However they are worded, all statements below give machine-learned estimates of the named method's results, not calculations or measurements. Some random noise has been added.

When Ga on Si's site next to Na on Si's site in diamond cubic Si (Fd-3m) is treated with estimated hybrid DFT (HSE06), the pair binding energy (positive if bound) for neutral pair from neutral constituents is 1.3 eV.
Estimated binding energy (energy released on pairing) for neutral defects for N on Si's site next to Na on Ge's site in zinc-blende SiGe (F-43m, an ordered alloy) (estimated hybrid DFT (HSE06)): 3.29 eV.
In the estimated hybrid DFT (HSE06) description of diamond cubic silicon containing the Hf_i defect attached to the vacancy-centred MgV cluster, the interstitial binding energy (relative to the existing neutral cluster and a distant neutral interstitial, positive if bound) is 3.2 eV.
Method: estimated hybrid DFT (HSE06); property: binding energy of the complex (neutral defects, energy cost of separating the pair); structure: a nearest-neighbor B<sub>Ge</sub>–Bi<sub>Ge</sub> pair in α-germanium; value: 1.11 eV.
Estimated hybrid DFT (HSE06) pairing energy (energy cost of separating the pair) for neutral pair from neutral constituents for the Al–O complex (Al_i–O_i) in diamond-cubic germanium: about 1.28 eV.
Note that the estimated hybrid DFT (HSE06) overall binding energy for the BiSe2V cluster in Si-I (remark: all defects neutral) is about 7.6 eV.
Based on estimated hybrid DFT (HSE06), the binding energy for neutral pair from neutral constituents (> 0 is attractive) for Sc at an interstitial site adjacent to B on a lattice site in silicon (Si) is estimated at 2.1 eV.
Question: For a pair made of a Ge vacancy and a Cd atom occupying a Ge lattice site in zinc-blende Si0.5Ge0.5 (an ordered alloy), what is the binding energy E_b for neutral pair from neutral constituents (energy released on pairing) in estimated hybrid DFT (HSE06)? Answer: 2.3 eV.
